Q: What does ML-r²SCAN+U give for Li2Ca3Zn3CoO8 [#59]?
A: The effective mass of electrons is 0.45 m_e.

Task: estimate the ML-r2SCAN result for calcium platinum carbide (Ca2Pt5C4) [#166].
Answer: bulk modulus K 160 GPa

Q: What does ML-r2SCAN give for actinium platinum oxide (Ac7Pt5O) [#63]?
A: The predicted band gap is 0.00 eV.

Q: What does an ML model of a learned potential give for amorphous Si70Sr30 oxynitride with 40% N?
A: The density is 3.31 g/cm3.

Q: What does ML-r²SCAN+rVV10 give for bilayer MnBi2Se4 (remark: this method failed a lab check)?
A: The work of separation W_sep is 0.296 J m-2.

Q: What does ML-r2SCAN give for Lu6ThIrGe2Si10 [#6]?
A: The bulk modulus K is 101 GPa.

Q: What does ML-r2SCAN give for largely disordered Al3Be on amorphous ZrO2 (remark: a learned potential made the glass)?
A: The work of separation W_sep without relaxation is 2.42 J m-2.

Q: What does ML-r²SCAN+rVV10 give for a (001) slab of Y15Ga3TeS11 [#1]?
A: The surface formation energy is 0.89 J m-2.

Task: estimate the ML-r²SCAN+rVV10 result for amorphous Ta78La15Li7 oxide (remark: a learned potential made the glass).
Answer: density 7.34 g/cm3

Q: What does ML-r²SCAN+rVV10 give for the (100) surface of PbSe2 [Pa-3] (from the bulk band edges)?
A: The IP is 4.10 eV.

Task: estimate the ML-r2SCAN result for Ti12NbMo3Rh intermetallic [#127].
Answer: Drude plasma energy ħΩ_p 2.90 eV

Q: What does ML-r²SCAN+rVV10 give for Ca4P2Se [#122]?
A: The effective mass of holes is 0.69 m_e.